According to ML-r2SCAN+rVV10, amorphous boron lead oxide (Pb/(B+Pb) = 0.32) (remark: a learned potential made the glass) has an energy of formation of -2.21 eV atom⁻¹.
At the ML-r2SCAN+rVV10 level, amorphous Se-As-Te (34 at.% As and 18 at.% Te, balance Se) (remark: a learned potential made the glass) shows an energy of formation of 0.02 eV atom⁻¹.
At the ML-r2SCAN+rVV10 level, amorphous Hf33Ga32Zn18Si17 oxide (remark: a learned potential made the glass) shows an energy of formation of -2.75 eV atom⁻¹.
According to ML-r2SCAN+rVV10, amorphous ZrHfON (28.2 at.% Zr, 8 at.% Hf, 46.6 at.% O and 17.2 at.% N) (remark: a learned potential made the glass) has an energy of formation of -3.10 eV atom⁻¹.
According to ML-r2SCAN+rVV10, amorphous indium tungsten silicon oxide (In0.82W0.13Si0.05O1.72) (remark: a learned potential made the glass) has an energy of formation of -1.94 eV atom⁻¹.
According to ML-r2SCAN+rVV10, amorphous tellurium hafnium zinc oxide (Hf/(Te+Hf+Zn) = 0.34, Zn/(Te+Hf+Zn) = 0.11) (remark: a learned potential made the glass) has an energy of formation of -2.05 eV atom⁻¹.
At the ML-r2SCAN+rVV10 level, amorphous silicon sodium aluminum boron oxide (Na/(Si+Na+Al+B) = 0.29, Al/(Si+Na+Al+B) = 0.21, B/(Si+Na+Al+B) = 0.06) (remark: a learned potential made the glass) shows an energy of formation of -2.87 eV atom⁻¹.
According to ML-r2SCAN+rVV10, amorphous Ba39Sr33La28 oxide (remark: a learned potential made the glass) has an energy of formation of -3.05 eV atom⁻¹.